ML-r²SCAN+rVV10 predicts that tetragonal AgSm₃Sb₂S₂ (space group P-4m2) has a vibrational Helmholtz free energy at 100 K of 18.9 meV/atom. ML-DFT-r2SCAN predicts that orthorhombic Ra₃GaSbO₇ (space group Pmm2) has a vibrational Helmholtz free energy at 100 K of 47.9 meV/atom. ML-DFT-r2SCAN predicts that HfCrSi (space group P63/mmc) has a vibrational Helmholtz free energy at 100 K of 37.4 meV/atom. ML-r²SCAN+U gives monoclinic Mg₂LaSbO₆ (space group P2₁/c) a vibrational Helmholtz free energy at 100 K of 64.5 meV/atom. ML-DFT-r2SCAN predicts that orthorhombic SrMg₂CrN₄ (space group Pmn2₁) has a vibrational Helmholtz free energy at 100 K of 73.0 meV/atom. ML-DFT-r2SCAN predicts that monoclinic Ba₈ScAl₃Sb₄O₂₄ (space group Cm) has a vibrational Helmholtz free energy at 100 K of 59.4 meV/atom. ML-r²SCAN+rVV10 gives rhombohedral ordered SnTe₀.₂₅Se₀.₇₅ (space group R3m) a vibrational Helmholtz free energy at 100 K of 6.5 meV/atom. ML-DFT-r2SCAN gives triclinic NiIrF₆ (space group P-1) a vibrational Helmholtz free energy at 100 K of 53.8 meV/atom. ML-DFT-r2SCAN gives hexagonal YAlCS (space group P6₃mc) a vibrational Helmholtz free energy at 100 K of 58.1 meV/atom. ML-DFT-r2SCAN gives orthorhombic K₃BS₃O₁₂ (space group Ibca) a vibrational Helmholtz free energy at 100 K of 91.0 meV/atom. ML-DFT-r2SCAN gives orthorhombic RbLi₂BO₃ (space group Pnma) a vibrational Helmholtz free energy at 100 K of 83.7 meV/atom. ML-r²SCAN+U predicts that ScFe4Cu3O10 (space group R3m) has a vibrational Helmholtz free energy at 100 K of 60.3 meV/atom.